ML estimates for real and hypothetical materials

With ML-r2SCAN+rVV10, we obtain for C14H11SbO (P21, no. 4) a transverse acoustic velocity of 1.6 km/s.

With ML-r2SCAN, we obtain for LaTh7Os4C2 (I212121, no. 24) a transverse acoustic velocity of 1.7 km/s.